Estimated by a model fitted to DFT

With ML-estimated r²SCAN+rVV10, we obtain for a film of tetragonal Y2BiO2(101) on cubic RuAl(111) a work of separation of 2.4 J/m².
Calculations on a film of tetragonal Sn(110) on trigonal ZrS2(0001) with ML-estimated r²SCAN+rVV10 (remark: this method failed a lab check: work of separation) yield a work of separation of 0.4 J/m².
Calculations on a film of rhombohedral Bi3Se4(0001) on L12-ordered CuAu3(111) with ML-estimated r²SCAN+rVV10 yield a work of separation of 0.7 J/m².
Calculations on a film of cubic YMg(100) on monoclinic InTaO4(110) with ML-estimated r²SCAN+rVV10 (remark: this method failed a lab check: work of separation) yield a work of separation of 3.3 J/m².
With ML-estimated r²SCAN+rVV10, we obtain for a film of hexagonal close-packed Lu(0001) on tetragonal HfSiS(001) a work of separation of 2.1 J/m².
Calculations on Fm-3m TiC(100) on Cmcm ZrSi(111) with ML-estimated r²SCAN+rVV10 yield a work of separation of 2 J/m².
With ML-estimated r²SCAN+rVV10, we obtain for a film of rhombohedral PdCoO2(01-12) on rhombohedral Ni3Se2(10-11) a work of separation of 1.5 J/m².
With ML-estimated r²SCAN+rVV10, we obtain for a film of cubic La2Hf2O7(110) on orthorhombic YFeO3(001) a work of separation of 1.3 J/m².
Calculations on P-3m1 Ta2C(10-10) on I41/amd MoB(001) with ML-estimated r²SCAN+rVV10 yield a work of separation of 5.4 J/m².
With ML-estimated r²SCAN+rVV10, we obtain for P63/mmc Pt2Si3(10-10) on C2/m Gd3BiO3(100) (remark: this method failed a lab check: work of separation) a work of separation of 1.6 J/m².
Calculations on P4/nmm BaHfN2(001) on I-42d CuGaTe2(110) with ML-estimated r²SCAN+rVV10 yield a work of separation of 0.6 J/m².
Calculations on a film of cubic Ir(100) on orthorhombic PdGe(111) with ML-estimated r²SCAN+rVV10 yield a work of separation of 4.1 J/m².
With ML-estimated r²SCAN+rVV10, we obtain for a film of trigonal SnS2(0001) on orthorhombic ZnCl2(100) a work of separation of 0.3 J/m².
Calculations on Fm-3m Ni(111) on Pm-3m TiRe(111) with ML-estimated r²SCAN+rVV10 yield a work of separation of 4.7 J/m².
With ML-estimated r²SCAN+rVV10, we obtain for a film of tetragonal CoPt(001) on cubic ZrIr3(100) a work of separation of 5 J/m².
Calculations on a film of orthorhombic MoGe2(100) on cubic TaC(100) with ML-estimated r²SCAN+rVV10 yield a work of separation of 1.7 J/m².